compound  symmetry  system  method  defect formation energy [eV]
WCa$_{2}$O$_{5}$  Pna2$_{1}$  Va$_{O}^{×}$, O-rich conditions  ML-r²SCAN  5.5
Zn$_{2}$SiO$_{4}$  Pnma  Va$_{Zn}^{×}$, Zn-rich conditions  ML-r2SCAN+U  7.5
Al$_{3}$ZnFe$_{4}$  I4/mmm  Va$_{Al}^{×}$, Al-rich conditions  ML-r²SCAN  2.1
Sc2MnZn6  P-3m1  neutral Mn vacancy, Mn-rich  ML-r²SCAN  0.8
InAg$_{2}$Nd  Pmma  Va$_{Ag}^{×}$, Ag-rich conditions  ML-r²SCAN  0.7
GaY$_{7}$As$_{2}$P$_{6}$  Iba2  Va$_{Y}^{×}$, Y-rich conditions  ML-r2SCAN+rVV10  6.9
WNbSr$_{2}$N$_{5}$  Cmc2$_{1}$  Va$_{N}^{×}$, N-rich conditions  ML-r²SCAN  2.4
GaMg$_{4}$Ca$_{5}$  P4/mmm  Va$_{Ca}^{×}$, Ca-rich conditions  ML-r²SCAN  1.4